Approximate values: calculated results with some random noise added.

The approximate r2SCAN functional places the migration barrier (in all three dimensions) for P hopping between interstitial positions in rhombohedral lanthanum aluminate (net charge +5) (remark: r2SCAN's barrier changed by +0.54 eV from the smaller supercell to the larger, so it may not be converged in the cell's size) at 1.4 eV.
For a system consisting of Li hopping between interstitial positions in ordered crystalline IGZO (singly positive), the approximate HSE06 migration barrier (along [0 1 0]) is 0.34 eV.
The table lists the approximate r2SCAN migration barrier (along [1 0 0]) for Va_O-mediated N_O diffusion in zircon-type ZrSiO4 (singly positive) (remark: In r2SCAN a form with the empty site further from the guest, or the host further rearranged, lies up to 0.5 eV below the lowest compact form; The r2SCAN search in 96 sites also met a path whose top is at only about 1.8 eV) as 2.02 eV.
Modelling P migration by the interstitial mechanism in CdTe (F-43m, zinc-blende, charge +1) (remark: At the highest saddle the closed shell isn't the lowest electronic state) with approximate HSE06, one finds that the migration barrier (in all three dimensions) is 1.3 eV.
The table lists the approximate r2SCAN migration barrier (along [0 0 1]) for Br hopping between interstitial positions in α-quartz germanium dioxide (singly positive) as about 0.20 eV.
The table lists the approximate HSE06 migration barrier (within the (0 0 1) plane) for Va_N-mediated O_N diffusion in hexagonal boron nitride (doubly positive) (remark: The guest and the vacancy have formal charges of one sign, so they may repel, and be kept together only by the definition; At the highest saddle the closed shell isn't the lowest electronic state) as about 5.80 eV.
Using approximate r2SCAN, we find that the migration barrier (within the (0 0 1) plane) for Va_Si-mediated P_Si diffusion in 4H-silicon carbide (doubly negative, unpaired electrons: 1) is 3.15 eV.
For Cu hopping between interstitial positions in fluorite-type calcium fluoride (singly positive), the migration barrier (in all three dimensions) expected from approximate HSE06 is about 1.66 eV.
Note that the approximate HSE06 migration barrier (in all three dimensions) for Mg hopping between interstitial positions in bixbyite scandium oxide (doubly positive) (remark: 1 of the search's elastic bands or relaxations gave no result, which could hide a lower path) is about 1.83 eV.
Checked the approximate HSE06 migration barrier (along [0 0 1]) for B hopping between interstitial positions in β-silicon nitride (singly negative) and got about 1.22 eV.
Entry for F hopping between interstitial positions in zinc-blende boron arsenide (singly positive) (remark: At the lowest form or the saddle a carrier is only weakly bound, and spreads over much of the supercell; The program warned of excitonic_instability at the lowest form or on the highest hop, so an electronic state may not be the lowest): approximate r2SCAN migration barrier (in all three dimensions) = about 1.73 eV.
Approximate r2SCAN migration barrier (in all three dimensions) for Si migration by the interstitial mechanism in ZnS (F-43m, zinc-blende, charge 0) (remark: At the highest saddle the closed shell isn't the lowest electronic state): about 0.75 eV.
For N migration by the interstitial mechanism in YOF (R-3m, rhombohedral, charge -3) (remark: In r2SCAN a form with the displaced host atom further from the guest, or the host further rearranged, lies up to 0.5 eV below the lowest compact form; In r2SCAN the search met a form with two or more host atoms on other elements' sites, 1.3 eV under the path's top), the approximate HSE06 migration barrier (within the (0 0 1) plane) is 2.23 eV.
If you need the migration barrier (in all three dimensions) for H hopping between interstitial positions in zinc-blende gallium phosphide (singly positive), approximate HSE06 gives about 0.96 eV.
When Na hopping between interstitial positions in cuprite cuprous oxide (singly positive) is treated with approximate r2SCAN, the migration barrier (in all three dimensions) is 0.61 eV.
Property: migration barrier (along [0 1 0]); system: Ge migration by the vacancy mechanism in Al2O3 (C2/m, θ-phase, on Al's site, paired with a vacancy of Al, charge -2); approximate r2SCAN value: about 3.4 eV.
For a system consisting of Va_Te-mediated Cl_Te diffusion in zinc-blende cadmium telluride (triply positive) (remark: The guest and the vacancy have formal charges of one sign, so they may repel, and be kept together only by the definition; The lowest form's or the saddle's largest moves, in the smaller cell and then in HSE06, add up to over 0.8 Å, so HSE06's value is less sure), the approximate r2SCAN migration barrier (in all three dimensions) is 1.17 eV.
Evaluating the migration barrier (in all three dimensions) for Va_O-mediated N_O diffusion in α-quartz silica (singly positive) (remark: r2SCAN's barrier changed by -0.33 eV from the smaller supercell to the larger, so it may not be converged in the cell's size; In r2SCAN a form with the empty site further from the guest, or the host further rearranged, lies up to 1.1 eV below the lowest compact form; The r2SCAN search in 72 sites also met a path whose top is at only about 3.4 eV) with approximate r2SCAN gives 3.55 eV.
